Machine-learning estimates, not calculations

crystal, symmetry, system, method, remark, result
diamond cubic Si, Fd-3m, interstitial K next to interstitial Mn, surrogate HSE06, shallow levels aren't counted, transition level above valence band (+2/+1) 0.68 eV
C-type Sc2O3, -, Ge–Al complex (Ge_Sc–Al_Sc), surrogate HSE06, shallow levels aren't counted, transition level above valence band (+2/+1) 0.39 eV
AlN, -, K–O complex (K_i–O_N), surrogate HSE06, shallow levels aren't counted, transition level above valence band (+2/0) 4.15 eV
monoclinic HfO2, -, Si–Ba complex (Si_O–Ba_Hf), estimated HSE06, shallow levels aren't counted, transition level above valence band (-2/-3) 4.3 eV
3C-SiC, F-43m, Cl on C's site next to P on Si's site, ML-HSE06, shallow levels aren't counted, transition level above valence band (+3/+2) 0.47 eV
sinoite (Si2N2O), -, N–Be complex (N_O–Be_Si), ML-predicted HSE06, shallow levels aren't counted, transition level above valence band (+2/+1) 0.56 eV
alpha-Al2O3, R-3c, Mg–Li complex (Mg_Al–Li_Al), surrogate HSE06, shallow levels aren't counted, transition level above valence band (0/-1) 1.17 eV
2H-WSe2, P63/mmc, Cl on Se's site next to Ge on W's site, ML-HSE06, shallow levels aren't counted, transition level above valence band (0/-1) 0.25 eV
ZnO, -, Y–Re complex (Y_Zn–Re_Zn), ML-predicted HSE06, shallow levels aren't counted, transition level above valence band (+2/+1) 2.37 eV
rutile SnO2, P42/mnm, I on O's site next to Na on Sn's site, estimated HSE06, shallow levels aren't counted, transition level above valence band (+1/0) 1.23 eV
2H-MoS2, -, N–Mg complex (N_S–Mg_Mo), ML-estimated HSE06, shallow levels aren't counted, transition level above valence band (-2/-3) 1.19 eV